# Estimates from a network trained on simulations for known or invented materials (not calculations)

TiW2O7 (P-1); ML-r²SCAN+U; shear modulus G: 98 GPa
ScRh contact on AlP(110); ML-r2SCAN meta-GGA; interfacial energy per unit area (γ_int): 0.6 J m⁻²
NaCr2Te4 (P2/m), (11-2) surface plane; ML-r2SCAN meta-GGA; surface formation energy: 0.3 J m⁻²
Al3NiSeS4 (P-1); ML-r²SCAN+rVV10; hole effective mass: 4 m₀
amorphous Sb93La7 oxynitride with 24% N; an ML model of a learned potential; density ρ: 5.2 g/cm³
Ni6Ag5Sn (Pmmm); ML-r2SCAN meta-GGA; estimated energy band gap: 0.0 eV
LiScW2O8 (C2/c), (010) surface plane; ML-r²SCAN+rVV10; VBM depth below vacuum: 7.9 eV
glassy Al0.52Nb0.21Hf0.16Ti0.11O1.845; ML-r²SCAN+rVV10 (remark: a learned potential made the glass); energy of formation ΔE_f: -3.2 eV/atom
CaSc2O4(001) covered by α-W(110); ML-r²SCAN+rVV10 with HSE06 band edges (remark: this method failed a lab check); electron Schottky barrier: 1.4 eV
amorphous Zr0.9Al0.1O1.95 on monolayer MoS2; ML-r²SCAN with hybrid band edges (remark: a learned potential made the glass; this method failed a lab check); electron barrier height: 1.9 eV
WReB4 (Pmm2); ML-r²SCAN, quasi-harmonic to first order; α_V/3 at 300 K (r2SCAN): 4 ppm/°C
Au, single silver impurity atom; ML-r2SCAN meta-GGA; enthalpy of dissolution of the solute from its elemental form: -0.2 eV
Ba4AgO (Cmcm); ML-r2SCAN meta-GGA; E_f: -1.0 eV/atom
CaHf2RhW4 (Pbam); ML-r2SCAN meta-GGA; shear modulus G: 63 GPa
Zr5Ti5Pd6 (P63/mcm); ML-r²SCAN+rVV10; estimated energy band gap: 0.0 eV
BeBi7Br12 (P-1); ML-r2SCAN meta-GGA; estimated energy band gap: 0.8 eV
amorphous Si86Al14 oxynitride with 22% N; ML-r2SCAN meta-GGA (remark: a learned potential made the glass); estimated band gap E_g including band-tail states: 4.1 eV
K(110)/lithium niobate-structured LiNbO3(11−20) interface; ML-r²SCAN+rVV10 (remark: this method failed a lab check); work of separation W_sep: 0.7 J m⁻²
RbHoS2 (P63/mmc); ML-r²SCAN+rVV10; hole effective mass: 1.0 m₀
Bi6IrO12 (R-3); ML-r2SCAN meta-GGA; ε_s: 45
Ba14Li7Ni2Sn7Mo (P1); ML-DFT (PBEsol); bulk resistivity at room temperature: 203 μΩ-cm
RbNbS3 (Amm2); ML-HSE06 hybrid DFT; estimated energy band gap: 1.1 eV
MgTiO3(0001) covered by Ti3Al(0001); ML-r²SCAN+rVV10 with HSE06 band edges (remark: this method failed a lab check); electron Schottky barrier: 0.5 eV
hexagonal CdS(11-20) covered by Ni3Sn4(100); ML-r²SCAN+rVV10 with HSE06 band edges (remark: this method failed a lab check); electron Schottky barrier: 0.3 eV